Estimates, from a fitted model

For each compound: ML-estimated a-axis lattice constant [nm]; ML-estimated enthalpy of formation from the elements [eV/atom]; ML-estimated highest Γ-point phonon frequency [THz]; ML-estimated thermal conductivity [W/(m K)]; ML-estimated volume modulus [gigapascals]
Ni$_{0.83}$Zn$_{0.17}$Ag$_{0.01}$As$_{0.98}$SeS$_{0.01}$ (Pa$\bar{3}$, No. 205) is 0.75 -0.36 9.17 2.41 95
Ba$_5$Ta$_{0.75}$V$_{2.25}$ClO$_{12}$ (P6$_3$/m, No. 176) is 0.96 -3.10 28.5 1.47 59
PrGa$_3$Pd$_2$ (P6/mmm, No. 191) is 0.521 -0.80 7.59 23.4 111
Cu$_5$B$_2$Ni$_5$ (F$\bar{4}$3m, No. 216) is 0.83 -0.12 18.5 52 189
Sr0.75Eu0.25Cu1.76As2 (I4/mmm) is 0.438 -0.63 6.76 10.1 61
Sm$_4$Ga$_{8.8}$FeGe$_{3.2}$ (Im$\bar{3}$m, No. 229) is 0.88 -0.58 7.73 11.5 83
Ba$_{0.42}$Sn$_{2.05}$Pt$_4$Pb$_{9.95}$ (Im$\bar{3}$, No. 204) is 0.88 -0.27 4.39 9.5 73
SiO$_{1.96}$S$_{0.04}$ (P4$_2$/mnm, No. 136) is 0.428 -3.02 28.9 54 305
CrCO$_3$ (R$\bar{3}$c, No. 167) is 0.477 -1.88 43.5 9.7 127
Sr$_3$CoN$_3$ (P6$_3$/m, No. 176) is 0.77 -0.71 24.5 2.10 64
Fe$_2$AlGe$_2$ (P4/mbm, No. 127) is 0.543 -0.19 11.8 2.72 132
SmPAl (P63/mmc) is 0.419 -1.11 11.1 14.1 76
In$_3$As (Pm$\bar{3}$n, No. 223) is 0.70 -0.09 4.78 12.0 43.9
Ce$_{0.93}$Nd$_{0.07}$O$_{1.95}$ (Fm$\bar{3}$m, No. 225) is 0.560 -3.80 15.1 8.8 202
VYZn$_2$ (Fm$\bar{3}$m, No. 225) is 0.599 -0.23 7.04 15.1 85
Nd2B6Co21 (Fm-3m) is 1.08 -0.23 16.5 9.3 189
SeSn$_6$O$_8$ (P6$_3$mc, No. 186) is 0.67 -1.56 20.6 2.73 44.1
Cs$_2$NaMoF$_6$ (I4/mmm, No. 139) is 0.80 -2.96 14.1 1.28 40.5
K$_2$Ca$_2$O$_3$ (R$\bar{3}$m, No. 166) is 0.388 -2.43 13.6 3.64 60
Nb$_2$Ge$_{0.67}$As$_{0.33}$C (P6$_3$/mmc, No. 194) is 0.329 -0.66 18.7 19.8 204
BaCo$_2$ (Fd$\bar{3}$m, No. 227) is 0.72 0.15 6.92 8.6 60
Ti$_{1.51}$V$_{1.49}$AlC$_2$ (P6$_3$/mmc, No. 194) is 0.297 -0.71 20.6 30.1 184
Ce0.3Li0.7Te1.85 (P4/nmm) is 0.603 -0.93 8.15 1.20 32.9
zircon-type ErAsO$_4$ is 0.70 -2.72 27.1 9.3 143